Predictions of a model fitted to DFT for known or invented materials

ML-r2SCANh run on monoclinic CdCs₂S₂SeSnTe (space group Cc, no. 9) (remark: without LO-TO splitting) finished: highest Γ-point phonon frequency = 341 cm^-1
ML-r2SCAN run on Ni4TeSe2O11 (space group Imma) (remark: without LO-TO splitting) finished: highest Γ-point phonon frequency = 827 cm^-1
ML-r2SCAN run on orthorhombic As₂Cr (space group Pnnm, no. 58) (remark: without LO-TO splitting) finished: highest Γ-point phonon frequency = 304 cm^-1
ML-r2SCAN+rVV10 run on tetragonal Ba₅SSe₄ (space group I4/mmm, no. 139) (remark: without LO-TO splitting) finished: highest Γ-point phonon frequency = 182 cm^-1
ML-r2SCAN run on Hg2Ta2O7 (space group Fd-3m) (remark: without LO-TO splitting) finished: highest Γ-point phonon frequency = 890 cm^-1
ML-r2SCAN+rVV10 run on Ti3MnSbP3S12 (space group Pna21) (remark: without LO-TO splitting) finished: highest Γ-point phonon frequency = 565 cm^-1
ML-r2SCAN+U run on FeWO3F2 (space group Cmcm) (remark: without LO-TO splitting) finished: highest Γ-point phonon frequency = 989 cm^-1
ML-r2SCAN0 run on orthorhombic AlGa₃H₁₆Tl₄ (space group Cmcm, no. 63) (remark: without LO-TO splitting) finished: highest Γ-point phonon frequency = 2198 cm^-1
ML-r2SCAN run on rhombohedral AlBe₂Cr₃Se₈ (space group R3̄m, no. 166) (remark: without LO-TO splitting) finished: highest Γ-point phonon frequency = 454 cm^-1
ML-r2SCAN run on monoclinic GaO₈TaTi₂ (space group P2₁/m, no. 11) (remark: without LO-TO splitting) finished: highest Γ-point phonon frequency = 865 cm^-1
ML-r2SCAN run on cubic Cr₄MgS₈ (space group F4̄3m, no. 216) (remark: without LO-TO splitting) finished: highest Γ-point phonon frequency = 392 cm^-1
ML-HSEsol run on Ra2Sr4Li5IrS9O6 (space group P-1) (remark: without LO-TO splitting) finished: highest Γ-point phonon frequency = 801 cm^-1
ML-r2SCAN+rVV10 run on Na3ZrTi15W2O19 (space group P-4m2) (remark: without LO-TO splitting) finished: highest Γ-point phonon frequency = 654 cm^-1
ML-r2SCAN run on BaNdInO4 (space group P21/c) (remark: without LO-TO splitting) finished: highest Γ-point phonon frequency = 644 cm^-1
ML-r2SCAN+U run on rhombohedral MoO₆Sr₂Te (space group R3c, no. 161) (remark: without LO-TO splitting) finished: highest Γ-point phonon frequency = 792 cm^-1
ML-r2SCAN run on ZnAl2TiN4 (space group Pmn21) (remark: without LO-TO splitting) finished: highest Γ-point phonon frequency = 806 cm^-1